Approximate values: calculated results with some random noise added.

For the charge-state transition level (+1/0) referenced to the VBM of sodium on the magnesium site complexed with titanium on the magnesium site in rock salt magnesium oxide, approximate PBE0 yields about 3.7 eV.
The short answer is that the approximate DFT-HSE06 Eb (> 0 is attractive) for neutral defects for arsenic on the silicon site complexed with boron on the silicon site in alpha-quartz silica (P3221, no. 154) is about 3.93 eV.
In the approximate DFT-HSE06 description of an oxygen substitutional complexed with a sulfur substitutional in diamond (carbon) (remark: O_C–S_C(0) has rearranged away from the named sites), the Eb (> 0 is attractive) for neutral defects is 6.07 eV.
The approximate HSE06 with spin–orbit coupling result for the shift in the Schottky barrier for electrons of the Sb-for-Si substitution at plane 3, site 4 (4-fold coordinated by Si) in a-Co0.50Si0.50-on-Si contact sample 2 is about -0.80 eV.
Density functional theory with approximate DFT-HSE06 puts the Eb (> 0 is attractive) for neutral defects for Au on Si's site next to interstitial Si in diamond cubic Si (Fd-3m) (remark: Au_Si–Si_i(0) has rearranged away from the named sites) at about 3.44 eV.
Within the approximate DFT-r2SCAN approximation, the rigid work of separation for Pb3Pd on HfO2 (remark: a learned potential made the glass) takes the value 0.1 J m⁻².
Question: For As for Si in plane 5 (site 1, with 4 Si as neighbours) at a contact of amorphous Ti0.50Si0.50 on Si, sample 11, what is the shift in the Schottky barrier for electrons in approximate r2SCAN (VASP, unrelaxed, k points: 4)? Answer: -0.4 eV.
Approximate DFT-HSE06 charge-state transition level (0/−1) under the CBM for nitrogen on the oxygen site complexed with zirconium on the silicon site in alpha-quartz silica: about 4.1 eV.
In the approximate DFT-HSE06 description of a beryllium vacancy defect complexed with an interstitial hydrogen atom in wurtzite beryllium oxide, the Eb (> 0 is attractive) for neutral defects is 7.76 eV.
The table lists the approximate DFT-r2SCAN dopant segregation energy (interface minus Ge bulk) for Pb in place of Ge or Si at the interface of Si0.5Ge0.5 on Ge(001) (1.55×10¹⁴ per cm²) (remark: the alloy is an ordered stand-in) as about 0.05 eV.
This section concerns v_{Y}-mediated Be_{Y} diffusion in bixbyite yttrium oxide (Ia-3, no. 206, net charge -4) (remark: The guest and the vacancy have formal charges of one sign, so they may repel, and be kept together only by the definition), whose three-dimensional migration energy in approximate DFT-r2SCAN is about 2.65 eV.
Method: approximate DFT-HSE06; property: Eb (> 0 is attractive) for (Zr_{Al}–v_{N})^{••} from Zr_{Al}^{•} + v_{N}^{•}; structure: zirconium on the aluminum site complexed with a nitrogen vacancy defect in wurtzite aluminum nitride; value: -0.64 eV.
Estimated segregation energy relative to the bulk for In substituting for Ge in plane 3 (site 3, 2 Ge and 2 Si neighbors) at the a-Ti0.50(Si,Ge)0.50/Si0.5Ge0.5 interface, sample 10 (approximate r2SCAN (VASP, unrelaxed, k points: 4, spin orbit: False)): about -0.36 eV.
Within approximate DFT-r2SCAN, the Eb (> 0 is attractive) for (Fe_{Ga}–Ge_{Ga})^{×} from Fe_{Ga}′ + Ge_{Ga}^{•} for iron on the gallium site complexed with germanium on the gallium site in beta-gallium oxide comes to about 0.41 eV.
